compound; symmetry; method; result
La2MnMo4P3; P-4m2; ML-DFT (r2SCAN); longitudinal acoustic velocity 5.6 km s⁻¹
BaAl2Hg3Ge6Au8; P-42m; ML-DFT (r2SCAN); visible light transmission (VLT) through a 10 nm film 21 %
Ni2Rh5Cu; I4/mmm; ML-DFT (r2SCAN); solar-weighted absorptance of an optically thick sample 22 %
Tm3Ni4Sn4BiSe12; P21; ML-r2SCAN+SOC; magnitude of the valence-band spin splitting 22.7 meV